the TaRu/c-BN(110) contact was studied in ML-DFT-r2SCAN, where its interfacial energy σ equals 3.29 J m-2.